Properties predicted by machine learning for known or invented materials:

Formula & Symmetry & Method & Estimated bandgap energy [eV] \\
\hline
cubic Cs2BaCaH6 & Fm-3m, cubic & ML-DFT (r2SCAN) & 3.09 \\
monoclinic La12OCl34 & Pm, monoclinic & ML-TASK & 5.08 \\